orthorhombic Zr₂V₄ZnPd₂ (Pmm2, no. 25) | ML-DFT (r2SCAN) | mean linear thermal expansion at 300 K: 9.7 ppm/K
orthorhombic Cr₂ZrO₈ (Pmn2₁, no. 31) | ML-DFT (r2SCAN) | estimated band gap: 2.52 eV